Estimated by a model fitted to DFT

Task: estimate the ML-estimated HSE06 result for Ca substituting for Ga complexed with Sr substituting for Ga in wurtzite gallium mononitride [P63mc, hexagonal].
Answer: E_bind (isolated defects minus complex) for (Ca_Ga–Sr_Ga)^+1 formed from Ca_Ga^0 + Sr_Ga^+1 0.55 eV

Task: estimate the surrogate r²SCAN result for O-vacancy-assisted migration of O-site Se in corundum aluminium oxide [R-3c, rhombohedral] (q=0).
Answer: migration barrier 4.78 eV

Q: What does ML-predicted HSE06 give for C substituting for Ga complexed with interstitial O in monoclinic gallia?
A: The E_bind (isolated defects minus complex) for (C_Ga–O_i)^+1 formed from C_Ga^+1 + O_i^0 is 1.15 eV.

Q: What does ML-HSE06 give for Ti substituting for Hf complexed with W substituting for Hf in monoclinic hafnium dioxide [P21/c, monoclinic]?
A: The E_bind (isolated defects minus complex) for (Ti_Hf–W_Hf)^-1 formed from Ti_Hf^-1 + W_Hf^0 is 0.04 eV.

Q: What does ML-estimated HSE06 give for Ag substituting for C complexed with Al substituting for Si in 4H-carborundum [P63mc, hexagonal]?
A: The E_bind (isolated defects minus complex) for (Ag_C–Al_Si)^-3 formed from Ag_C^-2 + Al_Si^-1 is -0.77 eV.

Task: estimate the ML-HSE06 result for Ba substituting for Zr complexed with C substituting for O in monoclinic zirconium oxide [P21/c, monoclinic].
Answer: E_bind (isolated defects minus complex) for neutral defects 4.71 eV

Q: What does ML-estimated r²SCAN give for Si migration by the vacancy mechanism in ZnSe [F-43m] (zinc-blende, on Zn's site, paired with a vacancy of Zn, charge -2)?
A: The migration barrier is 1.62 eV.

Task: estimate the ML-estimated HSE06 result for C substituting for Si complexed with K substituting for Si in alpha-quartz silicon(IV) oxide.
Answer: E_bind (isolated defects minus complex) for (C_Si–K_Si)^-3 formed from C_Si^0 + K_Si^-3 1.42 eV